Surrogate-model predictions

| crystal | symmetry | system | functional | remark | result |
|---|---|---|---|---|---|
| tetragonal rutile tin dioxide | - | La-on-Sn substitution complexed with a N-on-O substitution | ML-estimated hybrid DFT (HSE06) | - | pair binding energy for neutral pair from neutral constituents (energy cost of separating the pair) 0.5 eV |
| wurtzite beryllium oxide | - | vacancy-mediated Cu diffusion on the Be sublattice, -3 charge state | surrogate DFT (r2SCAN) | - | migration barrier 1.81 eV |
| rutile GeO2 | P42/mnm | Ga on O's site next to Lu on Ge's site | surrogate hybrid DFT (HSE06) | - | pair binding energy for Ga_O⁰ + Lu_Ge⁻ ⇌ (Ga_O-Lu_Ge)⁻ (energy cost of separating the pair) 0.28 eV |
| theta-Al2O3 | C2/m | Ge on Al's site next to W on Al's site | ML-estimated hybrid DFT (HSE06) | shallow levels aren't counted | (2+/+) defect level above the top of the valence band 4 eV |
| monoclinic HfO2 | P21/c | Be on Hf's site next to interstitial N | ML-estimated hybrid DFT (HSE06) | shallow levels aren't counted | (0/−) defect level above the top of the valence band 2.88 eV |
| zinc telluride | - | diffusion of interstitial W, +1 charge state | surrogate DFT (r2SCAN) | - | migration barrier 1.1 eV |
| monoclinic gallium oxide | - | Fe-on-Ga substitution complexed with a Fe-on-Ga substitution | ML-predicted hybrid DFT (HSE06) | - | pair binding energy for neutral pair from neutral constituents (energy cost of separating the pair) 0.1 eV |
| anatase (titanium dioxide) | - | Zr-on-Ti substitution complexed with the Cu interstitial | estimated hybrid DFT (HSE06) | - | pair binding energy for neutral pair from neutral constituents (energy cost of separating the pair) -0.04 eV |
| α-quartz silica | - | Ag-on-Si substitution complexed with a B-on-Si substitution | surrogate hybrid DFT (HSE06) | - | pair binding energy for Ag_Si⁺ + B_Si⁰ ⇌ (Ag_Si-B_Si)⁺ (energy cost of separating the pair) 1.37 eV |
| monoclinic ZrO2 | P21/c | Y on Zr's site next to interstitial vanadium (V, which isn't a vacancy) | ML-predicted hybrid DFT (HSE06) | shallow levels aren't counted | (2+/+) defect level above the top of the valence band 2.48 eV |
| 2H-WS2 | P63/mmc | interstitial Mn next to interstitial N | surrogate hybrid DFT (HSE06) | - | pair binding energy for Mnᵢ⁺ + Nᵢ⁰ ⇌ (Mnᵢ-Nᵢ)⁺ (energy cost of separating the pair) 1.69 eV |
| silicon | - | Pd on a lattice site complexed with Pd on a lattice site | ML-predicted hybrid DFT (HSE06) | - | pair binding energy for Pd_Si⁻ + Pd_Si⁰ ⇌ (Pd_Si-Pd_Si)⁻ (energy cost of separating the pair) 1.25 eV |